Machine-learning estimates, not calculations

| Compound | Symmetry | Case | Method | Result |
|---|---|---|---|---|
| wurtzite ZnO | P63mc | substitutional Al on the Zn sublattice next to a Br atom occupying an O site | ML-HSE06 | binding energy with the Fermi level at mid-gap -0.83 eV |
| 4H-SiC | P63mc | B_C substitution next to germanium substituting for carbon | estimated HSE06 | binding energy (positive if they attract) (B_C(-1) + Ge_C(0) → B_C–Ge_C(-1)) 0.03 eV |
| silicon | - | W on the Si site next to a Mn interstitial | estimated HSE06 | binding energy (positive if they attract) (W_Si(0) + Mn_i(+1) → W_Si–Mn_i(+1)) 0.99 eV |
| Ge-I | - | nearest-neighbor pair of zinc replacing a germanium atom and bismuth substituting for germanium | estimated HSE06 | neutral binding energy 1.55 eV |
| ZrSiO4 | I41/amd | As on Si's site next to C on Zr's site | ML-predicted HSE06 | binding energy with the Fermi level at the valence band's top -0.13 eV |
| alpha-quartz SiO2 | P3221 | N at an O site paired with an O_i interstitial | surrogate HSE06 | binding energy at E_F = the conduction band's bottom -1.53 eV |
| bixbyite Y2O3 | - | Al-on-Y substitution and Sr substituting for Y on neighbouring sites | ML-predicted HSE06 | binding energy (positive if they attract) (Al_Y(0) + Sr_Y(-1) → Al_Y–Sr_Y(-1)) 0.29 eV |
| zinc-blende CdTe | - | nearest-neighbor pair of a Fe_i interstitial and C replacing a Te atom | ML-HSE06 | energy lowering upon pairing, C_Te(-2) + Fe_i(+1) → C_Te–Fe_i(-1) 1.03 eV |
| wurtzite GaN | P63mc | Li_Ga-Sn_Ga complex | surrogate HSE06 | pair binding energy (Li_Ga(0) + Sn_Ga(+1) → Li_Ga–Sn_Ga(+1)) 0.26 eV |
| diamond (C) | - | N substituting for C paired with a Li interstitial | ML-HSE06 | binding energy for E_F pinned at the valence band's top -0.99 eV |
| zinc-blende GaSb | F-43m | O_Sb substitutional defect as a nearest neighbour of Sr occupying one Ga site | estimated HSE06 | binding energy (positive if they attract) (O_Sb(-1) + Sr_Ga(-1) → O_Sb–Sr_Ga(-2)) 1.14 eV |
| hexagonal La2O3 | - | fluorine atom occupying an oxygen site paired with an extra, interstitial chromium atom | surrogate HSE06 | binding energy of the 0 complex 0.39 eV |
| anatase TiO2 | - | Sr substituting for Ti paired with Sr at a Ti site | estimated HSE06 | energy released by the reaction Sr_Ti(0) + Sr_Ti(+1) → Sr_Ti–Sr_Ti(+1) 0.73 eV |
| crystalline InGaZnO4, with Ga and Zn ordered in rows | - | one F atom in an interstitial position in the first coordination shell of the Fe_Ga substitutional defect | ML-predicted HSE06 | energy gain upon Fe_Ga(0) + F_i(0) → Fe_Ga–F_i(0) 0.45 eV |
| HfO2 | Pca21 | Nb substituting for Hf next to Mo at a site normally held by Hf | estimated HSE06 | neutral complex dissociation energy 0.15 eV |
| rock-salt MgO | - | substitutional C on the O site in the first coordination shell of Cu on the Mg sublattice | ML-HSE06 | pair binding energy for a Fermi level at mid-gap 1.31 eV |
| alpha-SnO | P4/nmm | Be_Sn-Fe_Sn pair | ML-estimated HSE06 | binding energy (positive if they attract) (Fermi level at the conduction band's bottom) 0.3 eV |
| wurtzite AlN | - | molybdenum replacing an aluminum atom paired with an extra, interstitial carbon atom | estimated HSE06 | complex binding energy for total charge -1 2.5 eV |
| SiGe, ordered as zinc blende (the real alloy is random) | - | Sb_Ge-Mn_i pair | surrogate HSE06 | E_B (neutral) 0.25 eV |
| β-Si3N4 | - | nearest-neighbor pair of Sn in place of one Si atom and substitutional Ga on the Si sublattice | ML-estimated HSE06 | neutral complex dissociation energy 0.01 eV |
| monoclinic ZrO2 | - | Fe_Zr-F_i pair | ML-predicted HSE06 | defect-pair binding energy for Fe_Zr(0) + F_i(0) → Fe_Zr–F_i(0) 0.58 eV |
| θ-Al2O3 | - | Sn_Al-Be_i complex | ML-predicted HSE06 | binding energy when E_F lies at mid-gap -1.13 eV |
| beta-Ga2O3 | C2/m | As on Ga's site next to Ti on Ga's site | ML-estimated HSE06 | binding energy of the neutral pair 0.05 eV |
| h-BN | P63/mmc | C_N-Si_N pair | ML-HSE06 | defect-pair binding energy for C_N(-1) + Si_N(+1) → C_N–Si_N(0) 2.09 eV |